* K$_2$OsF$_6$ (P-3m1), neutral point defect $\mathrm{V_{Os}}$, Os-rich regime: ML-r2SCAN+rVV10 defect formation energy 3.97 eV
* film of cubic NaCl(100) on cubic AlP(110): ML-r2SCAN+rVV10 with HSE06 band edges valence band offset E$_v$(NaCl) − E$_v$(AlP) -3.02 eV
* BeZn$_2$CdTe$_4$ (I-42m), neutral point defect $\mathrm{V_{Be}}$, Be-rich regime: ML-r2SCAN defect formation energy 2.36 eV
* Pt8Ge2B (C2/m): ML-r2SCAN heat of formation -0.26 eV/atom
* Bi$_5$Ti$_2$O$_{12}$ (C2/m): ML-r2SCAN heat of formation -1.85 eV/atom
* C$_7$H$_{12}$O$_{10}$SZn (Cc): ML-r2SCAN+rVV10 heat of formation -0.80 eV/atom
* PbHf2O6 (P-31m): ML-B3LYP (remark: without LO-TO splitting) highest-frequency Γ mode without LO–TO splitting 664 cm-1
* Ge$_{0.90625}$Si$_{0.09375}$/Si interface, (001) orientation, at the in-plane lattice constant of Si$_{0.40625}$Ge$_{0.59375}$: ML-HSE06+SOC (remark: this method failed a lab check) valence band offset E$_v$(Si$_{0.09375}$Ge$_{0.90625}$) − E$_v$(Si) 0.65 eV
* BiNdO3 (R-3c), at 300 K: ML-r2SCAN isotopically pure lattice thermal conductivity 2.43 W m-1 K-1
* Fm-3m KI(110) on Pnma Ca3SiO(001): ML-r2SCAN+rVV10 (remark: this method failed a lab check) work per unit area to separate the interface into two free surfaces 0.51 J/m^2
* orthorhombic GdScO$_3$(001)/tetragonal Bi$_2$O$_2$Se(103): ML-r2SCAN+rVV10 (remark: this method failed a lab check) work per unit area to separate the interface into two free surfaces 1.38 J/m^2
* LiReSe$_3$(01-12) slab (R3c): ML-r2SCAN adsorption energy of NH$_2$ calculated with the r²SCAN functional 0.06 eV
* crystalline Mo$_3$AlC$_4$ on an amorphous ZrO$_2$ substrate, interfacial oxygen 2 nm⁻²: ML-r2SCAN (remark: a learned potential made the glass; this method failed a lab check) EWF 3.91 eV
* Sr0.5Ba0.5HfO3/YLuO3 on KTaO3(001): an ML model of a dielectric-dependent hybrid+SOC (remark: this method failed a lab check) conduction band offset E$_c$(YLuO$_3$) − E$_c$(Sr$_{0.5}$Ba$_{0.5}$HfO$_3$) 1.24 eV
* RuAl(110) on top of PdCoO$_2$(01−12): ML-r2SCAN+rVV10 (remark: this method failed a lab check) reversible work per unit area to separate the interface into two free surfaces 2.73 J/m^2
* a-Y$_{0.83}$Hf$_{0.17}$O$_{0.65}$N$_{0.62}$: ML-r2SCAN+rVV10 (remark: a learned potential made the glass) elastic modulus 111 GPa
* Cu$_3$MoO$_4$ (P-1): ML-r2SCAN+U predicted band-gap energy 0.48 eV
* AgHg$_2$AlTe$_4$ (I-42m), point defect $\mathrm{Ga_{Te}}$, under the most favorable growth conditions for the defect: ML-r2SCAN+rVV10 with HSE06 band edges (remark: further charges may be stable) formation energy for E$_F$ in the middle of the band gap 2.02 eV
* PdZrO4 (P-1), Pd vacancy, in the growth that favours it most: ML-r2SCAN with HSE06 band edges (remark: further charges may be stable) formation energy for E$_F$ in the middle of the band gap 5.03 eV
* MgBe$_2$MoN$_4$ (I4mm): ML-r2SCAN shear modulus G 85 GPa
* BaZrF6 (R-3), interstitial F: ML-HSE06 (remark: further charges may be stable) charge-state transition level (0/1+) referenced to the VBM 1.12 eV
* Nb3Al (Pm-3n), (321) surface: ML-PBEsol specific surface energy 2.33 J/m^2
* amorphous Ti86Zr14 oxide: ML-r2SCAN with HSE06's shift (remark: a learned potential made the glass; this method failed a lab check) predicted Tauc gap energy E$_T$ 4.04 eV
* Zr$_3$GeO$_8$ (I-42m), point defect $\mathrm{Ta_{Zr}}$: ML-r2SCAN with HSE06 band edges (remark: further charges may be stable) charge-state transition level (1-/0) referenced to the VBM 5.20 eV